Values estimated by a neural network for known or invented materials.

ML-r2SCAN meta-GGA gives a Zr₂Ag/InAs (110) stack an energy per unit interface area of -0.93 J m⁻².
ML-r2SCAN meta-GGA gives a WGe₂/ZnO (10-10) stack an energy per unit interface area of 1.49 J m⁻².
ML-r2SCAN meta-GGA predicts that ErPt2 on Si(111) has an energy per unit interface area of -0.10 J m⁻².
ML-r2SCAN meta-GGA gives a Ba/InGaP₂ (001) stack an energy per unit interface area of -2.19 J m⁻².
ML-r2SCAN meta-GGA gives a CaAg/AlGaN₂ (0001) stack an energy per unit interface area of 0.85 J m⁻².
ML-r2SCAN meta-GGA gives a ZrAg/ZnTe (001) stack an energy per unit interface area of -0.09 J m⁻².
ML-r2SCAN meta-GGA gives an YGa₂/InP (110) stack an energy per unit interface area of 0.06 J m⁻².
ML-r2SCAN meta-GGA predicts that Sr5Ge3 on 6H-SiC(000-1) has an energy per unit interface area of 1.65 J m⁻².
ML-r2SCAN meta-GGA predicts that an YCu₂/CdTe (001) stack has an energy per unit interface area of -0.61 J m⁻².
ML-r2SCAN meta-GGA gives a Sc₃RuC₄/AlGaAs₂ (001) stack an energy per unit interface area of -0.23 J m⁻².
ML-r2SCAN meta-GGA predicts that an Yb₃Si₅/CdSe (000-1) stack has an energy per unit interface area of -0.62 J m⁻².
ML-r2SCAN meta-GGA gives a TiSb₂/CdTe (001) stack an energy per unit interface area of 0.72 J m⁻².